At the ML-r²SCAN level, monoclinic NOTa in P2$_1$/c (at 300 K) shows a κ$_L$ at 100 nm grain size of 12.4 W/mK.

According to ML-r²SCAN, La3YHf3Zr4Si8Ir in I4/mmm has a single-crystal elastic constant C33 of 176 GPa.